{"formula": "In2TeO6 (indium tellurate)", "sg": "No. 150", "case": "magnesium-for-indium substitution", "xc": "ML-HSE06 hybrid DFT", "remark": "further charges may be stable", "(0/-1) acceptor level above the valence band [eV]": 0.83}
{"formula": "AgGaGeS4 (silver gallium germanium sulfide)", "sg": "No. 82", "case": "aluminum-for-germanium substitution", "xc": "ML-r2SCAN with HSE06 band edges", "remark": "further charges may be stable", "(0/-1) acceptor level above the valence band [eV]": 0.57}
{"formula": "LaIr2P2", "sg": "No. 154", "case": "silicon-for-phosphorus substitution", "xc": "ML-HSE06 hybrid DFT", "remark": "further charges may be stable", "(0/-1) acceptor level above the valence band [eV]": 0.00}
{"formula": "AlSb", "sg": "P63mc", "case": "Ti on Al's site", "xc": "ML-r2SCAN+rVV10 with HSE06 band edges", "remark": "further charges may be stable", "(0/-1) acceptor level above the valence band [eV]": 0.97}
{"formula": "Cd2HgTe2Se", "sg": "Cmc21", "case": "C on Te's site", "xc": "ML-r2SCAN+rVV10 with HSE06 band edges", "remark": "further charges may be stable", "(0/-1) acceptor level above the valence band [eV]": 0.40}
{"formula": "MgSnAs2", "sg": "No. 122", "case": "antisite tin on the arsenic sublattice", "xc": "ML-r2SCAN with HSE06 band edges", "remark": "further charges may be stable", "(0/-1) acceptor level above the valence band [eV]": 0.88}
{"formula": "Ag2CdSnSe2S2", "sg": "No. 5", "case": "cadmium vacancy", "xc": "ML-r2SCAN with HSE06 band edges", "remark": "further charges may be stable", "(0/-1) acceptor level above the valence band [eV]": 0.25}
{"formula": "BaPdTeO6", "sg": "No. 149", "case": "carbon-for-oxygen substitution", "xc": "ML-HSE06 hybrid DFT", "remark": "further charges may be stable", "(0/-1) acceptor level above the valence band [eV]": 2.69}